Rough figures, taken from calculations and perturbed at random

crystal  symmetry  case  method  remark  result
m-hafnium oxide  -  sulfur–fluorine defect pair (S_O–F_O)  approximate HSE06 hybrid DFT  a level of F_O–S_O may be missing  pairing energy (energy cost of separating the pair) for F_O^{+} + S_O^{2+} -> (F_O-S_O)^{3+} -0.32 eV
corundum alumina  R-3c, No. 167  diffusion of aluminum-site tin via aluminum vacancies, 2- charge state  approximate r2SCAN meta-GGA  1 of the search's elastic bands or relaxations gave no result, which could hide a lower path  ΔE_m for migration in the (0 0 1) plane 2.48 eV